{"compound": "Cu15CoSi8O32", "space_group": "C2/m", "method": "ML-r²SCAN+U", "energy gain of the FM state over the most stable alternative spin configuration [meV per magnetic atom]": -5}
{"compound": "tetragonal V2Ru3Ga", "space_group": "P4/mmm", "method": "ML-r2SCAN", "ratio of absorption cross-section to particle volume for a small sphere suspended in water at wavelengths of 400 to 700 nm [μm²/μm³]": 6.65}